Rough figures, taken from calculations and perturbed at random.

For the (-2/0) transition level above the valence band of B on Si's site next to interstitial H in beta-Si3N4 (P63/m), approximate HSE yields about 3.85 eV.
Turning to a native C interstitial (C<sub>i</sub>) in 4H-silicon carbide (P6<sub>3</sub>mc, no. 186), the approximate r²SCAN (+1/+2) double donor level above the valence band amounts to about 0.9 eV.
The approximate HSE value of the (0/+1) donor level above the valence band for a pair made of Al substituting for Si and Sn substituting for Si (Al<sub>Si</sub>–Sn<sub>Si</sub>) in low quartz (silica) is 0.54 eV.
For a pair made of an Au substitutional and a N substitutional (Au<sub>Si</sub>–N<sub>Si</sub>) in diamond cubic silicon (Fd-3m, no. 227), the (-1/0) acceptor level above the valence band at the approximate HSE level of theory is 0.97 eV.
The short answer is that the approximate r²SCAN (+1/+2) double donor level above the valence band for C on O's site next to Sr on Hf's site in monoclinic HfO2 (P21/c) (remark: the host may rearrange around C_O–Sr_Hf(+1)) is about 2.6 eV.
Property: (0/+1) donor level above the valence band; system: Mg on Zr's site next to Y on Zr's site in monoclinic ZrO2 (P21/c) (remark: the host may rearrange around Mg_Zr–Y_Zr(+1)); approximate PBE0 value: 0.85 eV.
